Surrogate-model predictions for real and hypothetical materials (not simulated directly).

Within ML-r²SCAN+rVV10 with HSE06 band edges, Ag(001) on CeO2(111) (fluorite structure) is found to have an electron injection barrier of 0.8 eV.
a film of Be (0001) on rutile-structured TiO2 (100) was studied in ML-r²SCAN+rVV10 with HSE06 band edges, where its electron injection barrier equals 0.4 eV.
a film of Pb (111) on LaPO4 (010) was studied in ML-r²SCAN+rVV10 with HSE06 band edges, where its electron injection barrier equals 3.4 eV.
Sb(0001) on MgCO3(10−14) (calcite structure) was studied in ML-r²SCAN+rVV10 with HSE06 band edges, where its electron injection barrier equals 3.0 eV.
a film of Ce (111) on anatase-structured TiO2 (001) was studied in ML-r²SCAN+rVV10 with HSE06 band edges, where its electron injection barrier equals 0.0 eV.
Within ML-r²SCAN+rVV10 with HSE06 band edges, a film of Nb (110) on LiYF4 (112) is found to have an electron injection barrier of 3.5 eV.
Within ML-r²SCAN+rVV10 with HSE06 band edges, a film of TiN (001) on corundum-structured Al2O3 (11−20) is found to have an electron injection barrier of 2.5 eV.
Within ML-r²SCAN+rVV10 with HSE06 band edges, Ir(001) on B2O3(01−11) (trigonal boria structure) is found to have an electron injection barrier of 4.1 eV.
Within ML-r²SCAN+rVV10 with HSE06 band edges, a film of Fe (110) on Sn-terminated SrSnO3 (010) is found to have an electron injection barrier of 0.6 eV.
a film of RuAl (110) on ThO2 (110) was studied in ML-r²SCAN+rVV10 with HSE06 band edges, where its electron injection barrier equals 2.9 eV.
a film of Ni (001) on Na2O (111) was studied in ML-r²SCAN+rVV10 with HSE06 band edges, where its electron injection barrier equals 2.5 eV.
a film of Zn (0001) on LaAlO3 (10−10) was studied in ML-r²SCAN+rVV10 with HSE06 band edges, where its electron injection barrier equals 1.5 eV.
a film of Zn (0001) on Ca-terminated CaSnO3 (010) was studied in ML-r²SCAN+rVV10 with HSE06 band edges, where its electron injection barrier equals 0.6 eV.
Within ML-r²SCAN+rVV10 with HSE06 band edges, a film of TiAl (101) on Nb2O5 (111) is found to have an electron injection barrier of 0.3 eV.
Within ML-r²SCAN+rVV10 with HSE06 band edges, Co(0001) on SrF2(110) (fluorite structure) is found to have an electron injection barrier of 3.8 eV.
a film of Ba (110) on Mg-terminated KMgF3 (001) was studied in ML-r²SCAN+rVV10 with HSE06 band edges, where its electron injection barrier equals 1.8 eV.